## GeMnTa [P$\bar{6}$2m], Mn–Ta antisite pair, charge: 0
ML-r²SCAN results
energy to exchange two nearby atoms: 1.13 eV

## junction between In$_{0.625}$Al$_{0.25}$Ga$_{0.125}$P and In$_{x}$Al$_{1-x}$As (x = 0.125) on a (110) Ge substrate
ML-HSE06 with spin–orbit coupling results
remark: this method failed a lab check
hole barrier from the first layer into the second: -0.14 eV

## Sr4Hf3TiO12 [R-3]
ML-r2SCAN+rVV10 results
formation energy: -3.62 eV per atom

## Si$_{0.72}$Sc$_{0.15}$Ti$_{0.07}$Ta$_{0.06}$O$_{1.17}$N$_{0.52}$ glass
an ML model of a learned potential results
density: 3.16 g/cm³